Surrogate-model predictions

surrogate r2SCAN+rVV10 predicts that bcc Mo(110) on top of rhombohedral Ga2O3(01-12) (remark: this method failed a lab check: work of separation) has an interface separation energy of 2.61 J/m². surrogate r2SCAN+rVV10 predicts that monoclinic Ni3Sn4(001) on top of rhombohedral MoB2(10-11) has an interface separation energy of 3.3 J/m². surrogate r2SCAN+rVV10 predicts that cubic V3Si(100) on top of cubic YZn(100) has an interface separation energy of 3.05 J/m². surrogate r2SCAN+rVV10 gives rutile RuO2(101) on top of hexagonal Ta4AlC3(0001) an interface separation energy of 4.91 J/m². surrogate r2SCAN+rVV10 gives the interface between NiAl(110) and V2O5(001) (remark: this method failed a lab check: a work of adhesion's change between two substrates) a work of interfacial separation per unit area of 1.36 J/m². surrogate r2SCAN+rVV10 predicts that rutile RuO2(101) on top of bcc V(110) has an interface separation energy of 5.81 J/m². surrogate r2SCAN+rVV10 predicts that CsCl-type YbPd(110) on top of orthorhombic Ba2ZnAs2(010) (remark: this method failed a lab check: work of separation) has an interface separation energy of 1.02 J/m². surrogate r2SCAN+rVV10 gives La(001) on TiO2(101) (rutile structure) (remark: this method failed a lab check: a work of adhesion's change between two substrates) a work of interfacial separation per unit area of 2.2 J/m². surrogate r2SCAN+rVV10 predicts that tetragonal RuIn3(101) on top of cubic Y2Ti2O7(110) has an interface separation energy of 1.12 J/m². surrogate r2SCAN+rVV10 gives orthorhombic HfSi2(001) on top of hexagonal Cr2AlC(0001) an interface separation energy of 4.53 J/m². surrogate r2SCAN+rVV10 predicts that orthorhombic IrGe(101) on top of trigonal MgI2(0001) (remark: this method failed a lab check: work of separation) has an interface separation energy of 0.32 J/m². surrogate r2SCAN+rVV10 gives hexagonal ZnO(0001)B on top of cubic BP(111)B an interface separation energy of 2.06 J/m². surrogate r2SCAN+rVV10 predicts that P4/nmm WO3(001) on P-43m Cu3VSe4(100) has an interface separation energy of 0.53 J/m². surrogate r2SCAN+rVV10 predicts that cubic ZnSe2(100) on top of cubic GaN(100) has an interface separation energy of 2.69 J/m². surrogate r2SCAN+rVV10 predicts that bcc Cr(100) on top of cubic PdCu3(100) has an interface separation energy of 3.22 J/m². surrogate r2SCAN+rVV10 gives orthorhombic PdSi(011) on top of tetragonal MoO2(100) an interface separation energy of 1.41 J/m². surrogate r2SCAN+rVV10 predicts that C15 YPt2(100) on top of cubic Mo3Ga(100) has an interface separation energy of 3.71 J/m². surrogate r2SCAN+rVV10 predicts that orthorhombic HfTe5(010) on top of trigonal La2O3(01-11) (remark: this method failed a lab check: work of separation) has an interface separation energy of 0.39 J/m². surrogate r2SCAN+rVV10 gives P63/mcm Zr5Si3(0001) on Fm-3m ErAs(100) an interface separation energy of 2.02 J/m². surrogate r2SCAN+rVV10 predicts that cubic CdSe(110) on top of olivine-type BeAl2O4(010) has an interface separation energy of 0.63 J/m². surrogate r2SCAN+rVV10 gives hexagonal Re(10-11) on top of trigonal GaPO4(10-10) (remark: this method failed a lab check: work of separation) an interface separation energy of 1.42 J/m². surrogate r2SCAN+rVV10 gives I41md NbP(001) on Fm-3m PtSn2(111) an interface separation energy of 2.73 J/m². surrogate r2SCAN+rVV10 predicts that WC-type MoP(10-11) on top of cubic YbHg(110) has an interface separation energy of 2.69 J/m². surrogate r2SCAN+rVV10 predicts that hexagonal MoC(10-10) on top of orthorhombic HfSi2(010) has an interface separation energy of 4.21 J/m².